# Values estimated by a neural network for known or invented materials (not simulated directly)

monolayer WSe2 on Au(100) | ML-r²SCAN+rVV10 with HSE06 band edges (remark: this method failed a lab check) | electron barrier 0.9 eV